# Predictions of a model fitted to DFT for possibly hypothetical materials

Calculations on the (110) surface of KCu4(AsO4)3 [C2/c] (from the bulk band edges) with ML-HSE06 hybrid DFT yield an ionization potential of 7.59 eV. With ML-r2SCAN meta-GGA, we obtain for Mg4CaO5(31-2) [C2/m] (from the bulk band edges) an ionization potential of 4.87 eV. With ML-r2SCAN meta-GGA, we obtain for the (001) surface of TmTaO4 [P21/c] (from the bulk band edges) (remark: 4f levels left out) an ionization potential of 6.70 eV. Calculations on La8Mg2VMo4O25(110) [P1] (from the bulk band edges) with ML-r2SCAN+U yield an ionization potential of 3.59 eV. With ML-HSE06 hybrid DFT, we obtain for Pm2Se3(100) [Pnma] (from the bulk band edges) (remark: 4f levels left out) an ionization potential of 5.96 eV. Calculations on Mg4Ti3O10(001) [I4/mmm] (from the bulk band edges) with ML-HSE06 hybrid DFT yield an ionization potential of 6.78 eV. With ML-r2SCAN meta-GGA, we obtain for Mn2Fe(CN)6(10-10) [P-31m] (from the bulk band edges) an ionization potential of 6.13 eV. With ML-r2SCAN meta-GGA, we obtain for KAsSeO6(2-1-12) [P312] (from the bulk band edges) an ionization potential of 7.92 eV. Calculations on SrCa2P2O8(0001) [R-3] (from the bulk band edges) with ML-r2SCAN meta-GGA yield an ionization potential of 5.08 eV. With ML-HSE06 hybrid DFT, we obtain for SrMn3Ni3Ge3O13(10-10) [P3121] (from the bulk band edges) an ionization potential of 5.77 eV. With ML-r2SCAN meta-GGA, we obtain for ZnSiAsP(121) [I212121] (from the bulk band edges) an ionization potential of 5.49 eV. With ML-r2SCAN meta-GGA, we obtain for Ra3Zn8As10(131) [C2] (from the bulk band edges) an ionization potential of 3.99 eV.